ThS (Fm-3m), neutral Th vacancy, Th-rich
functional: ML-r²SCAN
ΔEf without atomic relaxation: 1.83 eV

VCrSi2 (Pnma, No. 62)
functional: ML-r²SCAN
max. atomic moment: 1.80 Bohr magnetons

ZnYSbO6 (P4_2nm, No. 102)
functional: ML-r²SCAN
rate of change of the band gap with pressure: 14 meV/GPa

RhAg2F (P-6m2, No. 187)
functional: ML-r²SCAN
spectral width of the hyperbolic regime: 0.347 eV

La2Nb3Ru9 (C222, No. 21)
functional: ML-r²SCAN
absorption cross section per particle volume (C_abs/V) for a small sphere immersed in water, 400 to 700 nm: 8.94 μm²/μm³

B7Te10 (R32)
functional: ML-r2SCAN+rVV10 and r2SCAN
hole polaron binding energy: 11.0 meV

AlBi3Te3Rh2O18 (P4_1, No. 76)
functional: ML-r²SCAN
conduction-band effective mass along c: 1.61 m0

Er4S3O4F4 (Pnma, No. 62), 300 K
functional: ML-r²SCAN
κL at 100 nm grain size: 1.73 W/(m·K)

ScNi3ZnAl (P-62m)
functional: ML-r²SCAN
density of states at the Fermi energy: 0.565 per eV per atom

Cu2MgSnSe4 (I-42m, No. 121)
functional: ML-r²SCAN
zero-point energy (ZPE): 27.8 meV/atom

PbY12O19 (P6_3/mmc, No. 194)
functional: ML-r2SCAN shifted to the HSE06 gap
n (E ∥ c, λ = 589 nm): 2.01

Ni4CoIrB2 (P-4m2, No. 115)
functional: ML-r²SCAN
colour parameter L*: 82.1

SrAg3Si (Cm, No. 8)
functional: ML-r²SCAN
maximum Drude plasma frequency: 4.38 eV

BaPt2SbAs (P21/m)
functional: ML-r²SCAN
interband ε2 at 5 eV: 7.83

CoNb3Se6 (P6_322, No. 182)
functional: ML-r²SCAN
cV(298 K): 0.285 J/g·K

PdZr2Os3 (P4/mmm, No. 123)
functional: ML-r²SCAN
absorptive part ε2 of the interband dielectric function averaged from 800 to 2500 nm: 43.1

Cs2KCa2Br7 (I4/mmm, No. 139)
functional: ML-r2SCAN+rVV10 shifted to the HSE06 gap
η_max of an ideal 0.5 μm thick solar cell (direct transitions only): 0.0 %

HfTiSi4 (F-43m, No. 216)
functional: ML-GGA-PBEsol
cell volume per atom: 15.3 Å³/atom

SrMg2Sn2O7 (I4/mmm)
functional: ML-r2SCAN + spin-orbit coupling
spin splitting of the conduction band: 0.0 meV

RaScAtS6 (P312, No. 149)
functional: ML-r²SCAN
conduction-band effective mass along c: 1.32 m0

La2AgPd5S8 (Pmmm, No. 47)
functional: ML-r²SCAN
universal anisotropy: 0.40

Ac7NdZn8O24 (R3, No. 146)
functional: ML-r²SCAN
vib. free energy (298 K): 12 meV/atom

YMgNi2Sn2 (P-3m1, No. 164)
functional: ML-r²SCAN
colour parameter L*: 69.9

MnGa2SeS3 (P1, No. 1)
functional: ML-r2SCAN+rVV10
energy separation between the two highest valence bands: 0.111 eV